Neural-network predictions for possibly hypothetical materials (not calculations).

* Y2Zr4C3N3 (space group P21/m, #11), (10-2)-oriented surface: ML-r²SCAN DFT-r2SCAN adsorption energy of atomic oxygen -0.81 eV
* TlBa2RhV2O9 (space group P-3m1, #164), (10-12)-oriented surface: ML-RPBE E_ad of H using RPBE -0.63 eV
* Pd8ZnIn2 (space group C2/m, #12), (11-2)-oriented surface: ML-RPBE E_ad of N using RPBE 1.23 eV
* SnNb2Te2 (space group P-3), (0001) surface: ML-r²SCAN DFT-r2SCAN adsorption energy of atomic hydrogen -0.33 eV
* MnFeGeO4 (space group Imma), (110) surface: ML-RPBE E_ad of Cl using RPBE -1.00 eV
* NaTlGeO4 (space group Pnma, #62), (101)-oriented surface: an ML model of the study of adsorption in HSE06+D4 (starting from r²SCAN's structures) hydrogen adsorption energy E_ads at the HSE06-D4 level -1.29 eV
* VRuAu (space group P4/nmm, #129), (001)-oriented surface: ML-RPBE CO adsorption energy (RPBE) -0.25 eV
* Hf3B3CuAs2 (space group P-62m, #189), (21-31)-oriented surface: an ML model of the study of adsorption in HSE06+D4 (starting from r²SCAN's structures) hydrogen adsorption energy E_ads at the HSE06-D4 level -1.12 eV
* SmCrGe3 (space group P63/mmc, #194), (10-12)-oriented surface: ML-RPBE OOH adsorption energy (RPBE) 2.39 eV
* Mg6Ni5Rh5 (space group Pmna, #53), (010)-oriented surface: ML-RPBE E_ad of H using RPBE -0.66 eV
* Cd2SnGeN4 (space group Pc, #7), (010)-oriented surface: ML-RPBE E_ad of O using RPBE 1.94 eV
* RhCoP (space group P4/nmm, #129), (001)-oriented surface: ML-RPBE E_ad of H using RPBE -0.25 eV
* Ag2CaSnS4 (space group I-4, #82), (110)-oriented surface: an ML model of the study of adsorption in HSE06 (starting from r²SCAN's structures) ΔE_S* (HSE06) 0.29 eV
* CoLa3 (space group Pm-3m, #221), (111)-oriented surface: ML-BEEF-vdW, on RPBE's structures BEEF-vdW oxygen adsorption energy E_ads -2.86 eV
* Mg2CdS3 (space group Cc, #9), (010)-oriented surface: ML-r²SCAN DFT-r2SCAN adsorption energy of atomic hydrogen 1.49 eV
* Ni5Ta3O12 (space group R-3), (0001) surface: an ML model of the study of adsorption in HSE06+D4 (starting from r²SCAN+rVV10's structures) adsorption energy E_ads of CO calculated using HSE06 with the D4 dispersion correction -0.90 eV